Machine-learning estimates, not calculations

C2/c Cu6Sn5(001) on Pm-3m NdHg(100)
functional: ML-estimated r²SCAN+rVV10
ideal work of separation: 2.6 J m⁻²

Fm-3m NdS(100) on F-43m SiGe(110)
functional: ML-estimated r²SCAN+rVV10
remark: this method failed a lab check: work of separation
ideal work of separation: 1.4 J m⁻²

ZrSi₂(010) [Cmcm]/CaUO₄(011̄2) [R3̄m] stack
functional: ML-estimated r²SCAN+rVV10
remark: this method failed a lab check: work of separation
ideal work of separation: 2.3 J m⁻²

RbH(110) [Fm3̄m]/Cu₂HgSiTe₄(001) [I4̄2m] stack
functional: ML-estimated r²SCAN+rVV10
ideal work of separation: 0.9 J m⁻²